Properties predicted by machine learning for materials that may not exist (not calculations).

compound; symmetry; system; theory; result
(101)-oriented IrCu2Zn5 surface; I4/mmm, #139; -; ML-RPBE; Cl adsorption energy (RPBE) -1.1 eV
(11-20)-oriented Hf8Zr6Pd3Ru11 surface; P-3, #147; -; ML-RPBE; E_ads of OH (RPBE) -1.8 eV
(111)-oriented Cu2TiSn surface; Fm-3m, #225; -; ML-RPBE; E_ads of CO (RPBE) -1.3 eV
HfNi3; I4/mmm; (112) surface; ML-RPBE; H adsorption energy (RPBE) -0.7 eV
Zr2AuAl; I4/mmm; (112) surface; ML-RPBE; E_ads of NH2 (RPBE) -1.2 eV
(110)-oriented Ni2GaMg surface; Fm-3m, #225; -; an ML model of the study of adsorption in HSE06 (starting from r2SCAN's structures); adsorption energy E_ads of COOH calculated with the HSE06 hybrid functional -1.4 eV
(2-1-12)-oriented La3CCl3 surface; P-31m, #162; -; ML-RPBE; O adsorption energy (RPBE) -1.8 eV
Ta5Nb5Te8; P-3; (0001) surface; ML-RPBE; Cl adsorption energy (RPBE) -0.3 eV
(201)-oriented YFe2B3Pt3 surface; P42/nmc, #137; -; an ML model of the study of adsorption in HSE06+D4 (starting from r2SCAN's structures); ΔE_ads(CH3) at the HSE06-D4 level -0.1 eV
(101)-oriented Fe2NiAl4 surface; I4/mmm, #139; -; ML-r2SCAN meta-GGA; O adsorption energy (r2SCAN) -1.6 eV
(0001)-oriented HfZrGe2 surface; R-3m, #166; -; an ML model of the study of adsorption in HSE06 (starting from r2SCAN's structures); hydrogen adsorption energy calculated with the HSE06 hybrid functional -0.5 eV
Ge2Ru7O16; P3m1; (11-20) surface; ML-RPBE; E_ads of OH (RPBE) -0.1 eV
Zr2Co2As3; Pna21; (210) surface; an ML model of the study of adsorption in HSE06+D4 (starting from r2SCAN's structures); adsorption energy ΔE_H calculated with HSE06+D4 -0.9 eV
SmY3Cu4; Pm-3m; (110) surface; ML-r2SCAN meta-GGA; S adsorption energy (r2SCAN) -3.4 eV
(211)-oriented In2Ir5GeC2 surface; P4/mbm, #127; -; an ML model of the study of adsorption in HSE06+D4 (starting from r2SCAN+rVV10's structures); adsorption energy ΔE_S calculated with HSE06+D4 -1.6 eV
(11-20)-oriented LaHZnN2 surface; P3m1, #156; -; ML-r2SCAN meta-GGA; F adsorption energy (r2SCAN) -1.3 eV
(013)-oriented Fr8Po3PdS8 surface; Immm, #71; -; an ML model of the study of adsorption in HSE06 (starting from r2SCAN+rVV10's structures); adsorption energy E_ads of CO calculated with the HSE06 hybrid functional -0.4 eV
(110)-oriented Y4Pt3Ga surface; C2/m, #12; -; an ML model of the study of adsorption in HSE06 (starting from r2SCAN's structures); hydrogen adsorption energy calculated with the HSE06 hybrid functional -0.7 eV
AgZn2MnSe4; I-42m; (001) surface; an ML model of the study of adsorption in HSE06+D4 (starting from r2SCAN's structures); ΔE_ads(OH) at the HSE06-D4 level 0.9 eV
(10-14)-oriented Sb4Te2Se surface; R-3m, #166; -; ML-r2SCAN meta-GGA; H adsorption energy (r2SCAN) 0.4 eV
(0001)-oriented Pd2Te3S surface; P-3m1, #164; -; an ML model of the study of adsorption in HSE06 (starting from r2SCAN's structures); adsorption energy E_ads of OH calculated with the HSE06 hybrid functional 1.1 eV
(11-23)-oriented HfZnIr3Pt3 surface; R-3c, #167; -; ML-RPBE; H adsorption energy (RPBE) -0.5 eV
(110)-oriented Ba6Co5 surface; I4/mmm, #139; -; ML-RPBE; H adsorption energy (RPBE) -0.5 eV
(201)-oriented Sr3CaFe4O12 surface; P4/mmm, #123; -; ML-r2SCAN meta-GGA; r2SCAN E_ad(NH3) -1.1 eV
(101)-oriented La2Ag5Zn5 surface; Pmmm, #47; -; an ML model of the study of adsorption in HSE06+D4 (starting from r2SCAN+rVV10's structures); adsorption energy ΔE_O calculated with HSE06+D4 -2.1 eV
(210)-oriented Zn2CuSi3Ni6 surface; P4/mmm, #123; -; ML-BEEF-vdW, on RPBE's structures; BEEF-vdW adsorption energy of OH -0.5 eV
(0001)-oriented Mo2Rh3Ge surface; P63/mmc, #194; -; an ML model of the study of adsorption in HSE06 (starting from r2SCAN's structures); adsorption energy E_ads of OH calculated with the HSE06 hybrid functional -0.3 eV
(10-1)-oriented Ca2GdIrO6 surface; C2/m, #12; -; ML-RPBE; E_ads of OOH (RPBE) 3.2 eV
(10-11)-oriented Sr3Ni2Zn2P4 surface; P-3m1, #164; -; an ML model of the study of adsorption in HSE06+D4 (starting from r2SCAN's structures); adsorption energy ΔE_O calculated with HSE06+D4 -0.4 eV
Mn2HfGa; I4/mmm; (103) surface; ML-RPBE; E_ads of COOH (RPBE) -1.6 eV
Au4InBi7; P-43m; (111) surface; ML-RPBE; E_ads of COOH (RPBE) 0.1 eV
(001)-oriented BaTa2O6 surface; Pbam, #55; -; ML-RPBE; O adsorption energy (RPBE) 2.9 eV